Estimates from a network trained on simulations (not first-principles results):

formula	symmetry	method	remark	result
interface of In$_{0.4375}$Ga$_{0.5625}$Sb with Al$_{0.375}$Ga$_{0.625}$Sb grown on GaSb(001)	-	ML-HSE06+SOC	this method failed a lab check	E$_v$(In$_{0.4375}$Ga$_{0.5625}$Sb) - E$_v$(Al$_{0.375}$Ga$_{0.625}$Sb) 0.31 eV
Na4 O4 Os1	#12	ML-r2SCAN meta-GGA	-	estimated electronic band gap 0.79 eV
C1 In4 N6 O1 W2	#144	ML-r2SCAN meta-GGA	-	heat of formation -0.33 eV atom⁻¹
ordered Ca$_2$Ge$_{0.5}$Si$_{0.5}$	#123	ML-r2SCAN meta-GGA	-	bulk modulus B 38.7 GPa
interface of β-Al$_{1.25}$In$_{0.25}$Ga$_{0.5}$O$_3$ with β-AlIn$_{0.5}$Ga$_{0.5}$O$_3$ grown on β-Al$_{0.25}$Ga$_{1.75}$O$_3$(010)	-	an ML model of a dielectric-dependent hybrid+SOC	this method failed a lab check	E$_v$(β-Al$_{1.25}$In$_{0.25}$Ga$_{0.5}$O$_3$) - E$_v$(β-AlIn$_{0.5}$Ga$_{0.5}$O$_3$) -0.11 eV
Ca3 In2 O6	#41	ML-r2SCAN+rVV10, quasi-harmonic to first order	-	α$_V$/3 at room temperature (r2SCAN) 10.7 10⁻⁶/K
Ba1 K1 Nb2 O6	#123	ML-r2SCAN+rVV10	-	G 117 GPa
C$_7$H$_5$Br$_2$FGe$_2$O$_3$	#2	ML-r2SCAN+rVV10	-	G 5.6 GPa